These calculated values have been blurred a little, so none is exact.

For the Mg(Si)-B(C) associate in 4H-silicon carbide (remark: B_C–Mg_Si can rearrange into a lower defect), the approximate HSE06 Eb for neutral defects (energy released on pairing) is about 1.3 eV.
For the Hᵢ-Al(Si) associate in zinc-blende silicon carbide (remark: Al_Si(0) may not be converged), the approximate HSE06 Eb for neutral defects (energy released on pairing) is 3.50 eV.
The approximate r2SCAN+rVV10 with HSE06 band edges functional places the band offset CBM(MoSSe) − CBM(MoSe₂) for a vertical MoSSe/MoSe₂ heterostructure of monolayers at about 0.0 eV.
With approximate r2SCAN, the diffusivity activation energy EA for diffusion of the Ga(Rh)-v(Rh) complex in fcc rhodium (Fm3̄m, no. 225) is 2.81 eV.
The table lists the approximate HSE06 (Ansatz, on a learned potential's structure, mesh ang: 32) ΔE_seg per defect for a Σ5 (100) twist grain boundary in Cu with a vacancy at the loose site as -0.78 eV.
This section concerns substitutional In on Si site 4 of plane 4, with 4 Si nearest neighbors, in sample 3 of an amorphous Pt₀.₅₀Si₀.₅₀ contact to Si, whose E_seg relative to the bulk in approximate r2SCAN (VASP, relaxed, k points: 4, spin orbit: False) is 0.0 eV.
When Ru migration by the interstitial mechanism in SiC (P63mc, 4H, charge 0) is treated with approximate r2SCAN, the barrier to migration along the (0 0 1) plane is 1.53 eV.
The approximate r2SCAN (Ansatz, relaxing) data give the ΔE_seg per defect for a Σ27(552) grain boundary in Mo with substitutional S at both the loose and tight sites as -2.42 eV.
Based on approximate HSE06, the Eb for neutral defects (energy released on pairing) for the v(Al)-Hf(Al) associate in rhombohedral lanthanum aluminate is estimated at about 4.45 eV.
Applied to the In₀.₅₆₂₅Al₀.₄₃₇₅As₀.₄₃₇₅P₀.₅₆₂₅/Al₀.₈₇₅In₀.₁₂₅As interface (substrate: GaAs(001)), approximate HSE06 with spin–orbit coupling gives the band offset VBM(In₀.₅₆₂₅Al₀.₄₃₇₅As₀.₄₃₇₅P₀.₅₆₂₅) − VBM(In₀.₁₂₅Al₀.₈₇₅As) as 0.27 eV.
Here the work of adhesion W_adh for rigid separation for monolayer MoSe2 on graphite is given by approximate r2SCAN+rVV10 as 0.8 J/m2.
[approximate r2SCAN] The single-vacancy formation energy for Pt migration by the vacancy mechanism in Ir (Fm-3m, fcc, on Ir's site, paired with a vacancy of Ir) is about 1.45 eV.
